Task: estimate the ML-r2SCAN meta-GGA result for La3Zn8Ga4Pd5 (P-6m2).
Answer: vl 4.2 km s⁻¹